Rough figures, taken from calculations and perturbed at random

approximate HSE06 hybrid DFT run on m-HfO2, (Mg_Hf + Ti_Hf) complex finished: complex binding energy (Mg_Hf′′ + Ti_Hf^{×} ⇌ (Mg_Hf–Ti_Hf)′′, isolated defects minus complex) = 0.61 eV
approximate HSE06 hybrid DFT run on GaN, (Ge_Ga + V_N) complex finished: (2+/1+) level relative to the valence band maximum = 1.99 eV
approximate HSE06 hybrid DFT run on 4H-CSi, (Ge_Si + C_i) complex finished: (2+/1+) level relative to the valence band maximum = 0.9 eV
approximate HSE06 hybrid DFT run on Si, (Al_Si + P_Si) complex finished: complex binding energy (Al_Si′ + P_Si^{•} ⇌ (Al_Si–P_Si)^{×}, isolated defects minus complex) = 0.59 eV
approximate HSE06 hybrid DFT run on α-quartz SiO2 in P3221, Al on Si's site next to Ge on Si's site finished: complex binding energy (neutral pair from neutral constituents, isolated defects minus complex) = 0.53 eV
approximate HSE06 hybrid DFT run on monoclinic O2Zr, (La_Zr + Sr_Zr) complex finished: complex binding energy (La_Zr′ + Sr_Zr′′ ⇌ (La_Zr–Sr_Zr)′′′, isolated defects minus complex) = -0.01 eV
approximate r2SCAN meta-GGA run on AlN, vacancy-assisted diffusion of substitutional iron on aluminum sites, q=-3, unpaired electrons: 5 finished: 2D migration barrier in the (0 0 1) plane = 2.82 eV